Please note that all values here are machine-learned estimates of the indicated method's results, not actual calculations or measurements. Some random noise has been added.

Here the association energy (isolated defects minus complex) for neutral defects for a Cl–Ga defect pair (Cl_O–Ga_Ge) in quartz-type germanium dioxide is given by estimated hybrid DFT (HSE06) as 5.18 eV.
As for Cr(110) bonded to bixbyite-structured Y₂O₃(110) with oxygen at 1/3 monolayer coverage in between (remark: this method failed a lab check: a work of adhesion's change between two substrates), the work of separation with estimated r2SCAN+rVV10 comes out at 1.03 J/m².
For Pd(111)/Ti-terminated aluminium diboride-structured TiB₂(0001) with 5.4 atoms of titanium per square nanometre between film and substrate (remark: not checked against measurements), the relaxed film-substrate work of separation expected from estimated DFT (r2SCAN) is 3.5 J/m².
At the estimated hybrid DFT (HSE06) level, the binding energy E<sub>b</sub> for neutral pair from neutral constituents (positive means attraction) for a pair made of a Si-for-Sr substitution and Pd in an interstitial position in tetragonal strontium titanium trioxide is about 3.7 eV.
When Sn_Si-Mn_i in zinc blende SiGe (chemically ordered alloy) is treated with estimated hybrid DFT (HSE06), the E_bind (isolated defects minus complex) for neutral pair from neutral constituents is about 0.1 eV.
The table lists the estimated hybrid DFT (HSE06) E$_{b}$ (isolated defects minus complex) for neutral defects for a lanthanum–scandium defect pair (La$_{\mathrm{Ge}}$–Sc$_{\mathrm{i}}$) in zinc-blende SiGe (an ordered alloy) as 2.6 eV.
According to estimated hybrid DFT (HSE06), the complex binding energy for neutral pair from neutral constituents (energy released on pairing) for a Br dopant on an As site complexed with an interstitial C atom in cubic gallium arsenide equals 0.8 eV.
For a N–Pd defect pair (N_Si–Pd_Si) in silicon-I, we find the estimated hybrid DFT (HSE06) E_b (positive if bound) for neutral defects to be 2.28 eV.
Estimated interfacial work of separation (both surfaces relaxed, impurity retained by the one that binds it more strongly) for the Mo(110)/ZrO₂(210) (polar orthorhombic hafnia type) interface after the addition of 7.8 atoms/nm² of chlorine (remark: not checked against measurements) (estimated DFT (r2SCAN)): 0.17 J/m².
In estimated hybrid DFT (HSE06), the binding energy of the complex for neutral pair from neutral constituents (positive means attraction) associated with As on Ge's site next to P on Ge's site in zinc-blende SiGe (F-43m, an ordered alloy) is about 0.63 eV.
